Neural-network predictions for real and hypothetical materials (not calculations):

Calculations on neutral V_S in rhombohedral C2Cu3S17Ti8Zr4 (R-3m) (S-rich) with ML-r2SCAN yield a defect formation energy of 3.26 eV.

With ML-r2SCAN with HSE06's shift, we obtain for a-Zr0.66Hf0.24Al0.1O1.95 (remark: a learned potential made the glass; this method failed a lab check) an estimated Tauc band gap of 5.18 eV.

Calculations on triclinic As10Cs3O40Rb2Sb5 (P-1) (at 300 K) with ML-r2SCAN yield an isotope-pure lattice thermal conductivity (LTC) of 0.98 W m-1 K-1.

Calculations on the Sb2Se3(100)/BaZnOS(010) heterojunction with ML-r2SCAN+rVV10 with HSE06 band edges yield a VBO (Sb2Se3 − BaZnOS) of 0.66 eV.

With ML-r2SCAN+rVV10, we obtain for Ho3NS3 (P21/c) (remark: 4f levels left out) an estimated band gap of 2.38 eV.

Calculations on orthorhombic In2S2Se2Sr (Cccm) with ML-r2SCAN+rVV10 yield an average electron effective mass of 0.31 m0.

Calculations on the Ge0.09375Si0.90625/Ge0.4375Si0.5625 interface, pseudomorphic on Si(110) with ML-HSE06 + SOC (remark: this method failed a lab check) yield a VBO (Si0.90625Ge0.09375 − Si0.5625Ge0.4375) of -0.37 eV.

Calculations on hexagonal NiScZr (P63/mmc) with ML-r2SCAN yield an αV/3 at room temperature of 9.9 ×10⁻⁶ K⁻¹.

With ML-r2SCAN, we obtain for tetragonal F8Sr2Zr (I-42m) an average electron effective mass of 12.6 m0.

With ML-r2SCAN, we obtain for a-Ti0.45Zr0.23Hf0.22Ge0.1O2 (remark: a learned potential made the glass) an ε(0) of 22.2.

Calculations on rhombohedral LaMoPt2 (R-3m) with ML-r2SCAN yield a G-modulus of 50 GPa.

Calculations on a (110)-oriented surface of tetragonal AgO6ScTi2 (I-4c2) with ML-r2SCAN yield an E_surf of 0.83 J m⁻².

Calculations on orthorhombic Cs2O8Pt3 (Cccm) with ML-r2SCAN yield a G-modulus of 22.4 GPa.

Calculations on amorphous Zr48Ta31Hf21 oxide with ML-r2SCAN+rVV10 (remark: a learned potential made the glass) yield a gravimetric density of 7.16 g/cm3.

Calculations on PdH on CdZnTe2(110) with ML-r2SCAN with HSE06 band edges (remark: this method failed a lab check) yield a Schottky barrier Φn of 0.61 eV.

Calculations on the Ba2HfS4(110)/Ga2AsP(100) [zincblende (110)] heterojunction with ML-r2SCAN+rVV10 with HSE06 band edges yield a VBO (Ba2HfS4 − Ga2AsP) of -1.37 eV.